formula & method & remark & unrelaxed work of separation [J/m2] \\
\hline
crystalline TaWN$_2$/a-ZrO$_2$ gate stack, with 4.5 O/nm² at the interface & ML-r²SCAN & a learned potential made the glass & 4.54 \\
Mg$_3$Mo/a-SiO$_2$ gate stack & ML-r²SCAN & a learned potential made the glass & 1.20 \\
Mo$_3$Si/a-HfO$_2$ gate stack & ML-r²SCAN & a learned potential made the glass & 2.20 \\
crystalline Ta$_3$Pd/a-Al$_2$O$_3$ gate stack, with 4.5 O/nm² at the interface & ML-r²SCAN & a learned potential made the glass & 2.47 \\
Ru$_3$Ga/a-HfO$_2$ gate stack, with 4.5 O/nm² at the interface & ML-r²SCAN & a learned potential made the glass & 2.33 \\
crystalline Ti/a-SiO$_2$ gate stack & ML-r²SCAN & a learned potential made the glass & 3.62 \\
Re3Hf on amorphous SiO2 & ML-r²SCAN & a learned potential made the glass & 2.36 \\
CdSr on amorphous HfSiO4 & ML-r²SCAN & a learned potential made the glass & 2.05 \\
BiAu on amorphous ZrO2 & ML-r²SCAN & a learned potential made the glass & 0.27 \\
Y$_3$Pd/a-Al$_2$O$_3$ gate stack & ML-r²SCAN & a learned potential made the glass & 3.73 \\
crystalline IrNi on amorphous HfO2 & ML-r²SCAN & a learned potential made the glass & 1.56 \\
Hf$_3$Nb/a-HfSiO$_4$ gate stack, with 7 O/nm² at the interface & ML-r²SCAN & a learned potential made the glass & 2.03 \\
Rh3Pt on amorphous HfSiO4 & ML-r²SCAN & a learned potential made the glass & 0.86 \\
Lu$_3$Hf/a-Al$_2$O$_3$ gate stack & ML-r²SCAN & a learned potential made the glass & 4.26 \\
AgBi/a-SiO$_2$ gate stack & ML-r²SCAN & a learned potential made the glass & 0.04 \\
AlRe/a-Al$_2$O$_3$ gate stack & ML-r²SCAN & a learned potential made the glass & 1.86 \\
Ni$_3$Pt/a-ZrO$_2$ gate stack & ML-r²SCAN & a learned potential made the glass & 1.90 \\
crystalline OsW on amorphous HfSiO4 & ML-r²SCAN & a learned potential made the glass & 1.72 \\
crystalline Nb$_3$ScN$_4$/a-HfO$_2$ gate stack, with 2 O/nm² at the interface & ML-r²SCAN & a learned potential made the glass & 3.79 \\
crystalline Pd$_3$Be/a-HfO$_2$ gate stack & ML-r²SCAN & a learned potential made the glass & 1.70 \\
crystalline OsW/a-Al$_2$O$_3$ gate stack, with 2 O/nm² at the interface & ML-r²SCAN & a learned potential made the glass & 2.07 \\
largely disordered ScTc/a-HfO$_2$ gate stack, with 7 O/nm² at the interface & ML-r²SCAN & a learned potential made the glass & 4.03 \\
LuTa on amorphous HfSiO4 & ML-r²SCAN & a learned potential made the glass & 2.80 \\
crystalline V$_3$MoC$_4$/a-HfSiO$_4$ gate stack, with 2 O/nm² at the interface & ML-r²SCAN & a learned potential made the glass & 1.41 \\